Estimates, from a fitted model

Table. ML-estimated band-gap energy [electron volts].
CsIn3Na4Te7, 1.83
Rb<sub>2</sub>ZnCrCl<sub>7</sub>, 2.73
LaTiNO<sub>6</sub>, 3.61
Ag<sub>4.01</sub>Ba<sub>6</sub>Sn<sub>2.99</sub>S<sub>16</sub>, 2.21
Gd<sub>0.1</sub>Lu<sub>1.9</sub>O<sub>3</sub>, 5.67
B1.9Al0.1PAs, 1.98
MnAs4, 0.31
TlTe<sub>2</sub>S<sub>6</sub>Bi, 1.35
Dy<sub>4</sub>Ti<sub>6</sub>Al<sub>2</sub>S<sub>2</sub>O<sub>19</sub>, 2.24
Sn<sub>0.09</sub>Ca<sub>0.91</sub>Se, 3.16
La2Ni2S2O3, 1.22
Ca<sub>0.54</sub>Ba<sub>0.46</sub>Te, 3.29
SrScCoCuO5, 1.39
MgAgP, 0.84
Y<sub>0.2</sub>Gd<sub>0.8</sub>O<sub>0.7</sub>H<sub>1.6</sub>, 3.15
ZnO<sub>0.99</sub>Br<sub>0.01</sub>, 3.29